Estimated by a model fitted to DFT

estimated r2SCAN+rVV10 predicts that the titanium disilicide (021) (Cmcm)/lead selenide (111) interface (remark: this method failed a lab check: work of separation) has a work of separation of 0.7 J m⁻².
estimated r2SCAN+rVV10 gives the bismuth(0001)/Ni3Sn4(001) interface a work of separation of 0.9 J m⁻².
estimated r2SCAN+rVV10 predicts that the ThGe(100)/copper diselenide (010) interface has a work of separation of 1.8 J m⁻².
estimated r2SCAN+rVV10 predicts that the molybdenum monocarbide (11-20)/rhodium silicide (111) interface has a work of separation of 4.2 J m⁻².
estimated r2SCAN+rVV10 predicts that the Co2MnGe(111)/ceria(111) interface (remark: this method failed a lab check: work of separation) has a work of separation of 2.7 J m⁻².
estimated r2SCAN+rVV10 gives the ZrNi3(0001)/bismuth telluride (0001) interface (remark: this method failed a lab check: work of separation) a work of separation of 1.5 J m⁻².
estimated r2SCAN+rVV10 gives I4/mmm In(110) on I4/mmm WSi2(110) a work of separation of 1.8 J m⁻².
estimated r2SCAN+rVV10 gives the cubic zinc sulfide (111)A/cesium hexachlorostannate (111) interface a work of separation of 0.4 J m⁻².
estimated r2SCAN+rVV10 gives the RbPrSe2(10-14)/copper niobium sulfide (110) interface a work of separation of 0.7 J m⁻².
estimated r2SCAN+rVV10 gives the silver gallium telluride (101)/potassium peroxide (010) interface a work of separation of 0.3 J m⁻².
estimated r2SCAN+rVV10 predicts that the V-terminated trivanadium silicide (111)/zirconium(0001) interface (remark: this method has passed no lab check, and failed one on pairs that react) has a work of separation of 4.1 J m⁻².
estimated r2SCAN+rVV10 gives the iron palladium (101)/sodium selenide (110) interface (remark: this method failed a lab check: work of separation) a work of separation of 1 J m⁻².